# Predictions of a model fitted to DFT for known or invented materials

[ML-r2SCAN with HSE06's shift] TaHfOx glass (Ta:Hf = 85:15) (remark: a learned potential made the glass; this method failed a lab check): predicted E_g (Tauc) = 4.7 eV
[ML-r²SCAN] Li3Zr4Ti2Ir2Pt (Immm), (112) surface: work function Φ = 3.5 eV
[ML-r2SCAN+rVV10] amorphous In65Sn32Si3 oxide (remark: a learned potential made the glass): Young's modulus = 112 GPa
[ML-r2SCAN with HSE06 band edges] spinel ZnY2S4, V_Y, in the growth environment that most promotes this defect (remark: further charges may be stable): E_form (E_F at midgap) = 3.2 eV